Estimated by a model fitted to DFT

- RbHoS2(0001) [R-3m] with an aluminum phosphide (111)B [F-43m] overlayer: estimated r2SCAN+rVV10 interface separation energy 0.26 J/m^2
- Fm-3m Al(100) on I41/amd BaCu2O2(100): estimated r2SCAN+rVV10 (remark: this method failed a lab check: work of separation) interface separation energy 1.12 J/m^2
- SnF3(100) [Fm-3m] with a ZrIr3(100) [Pm-3m] overlayer: estimated r2SCAN+rVV10 (remark: this method failed a lab check: work of separation) interface separation energy 1.43 J/m^2
- Pnma CsPbBr3(010) on I-42m Cu2CdSnTe4(101): estimated r2SCAN+rVV10 interface separation energy 0.41 J/m^2
- sodium iodide (100) [Fm-3m] with a potassium cuprate(III) (010) [Cmcm] overlayer: estimated r2SCAN+rVV10 interface separation energy 0.16 J/m^2
- NdMg2(110) [Fd-3m] with a PdHg(110) [P4/mmm] overlayer: estimated r2SCAN+rVV10 interface separation energy 2.3 J/m^2
- P6222 NbGe2(0001) on Pm-3m ZrRu(100): estimated r2SCAN+rVV10 interface separation energy 4.22 J/m^2
- P63/mmc Co(0001) on R-3 MgPSe3(0001): estimated r2SCAN+rVV10 (remark: this method failed a lab check: work of separation) interface separation energy 1.39 J/m^2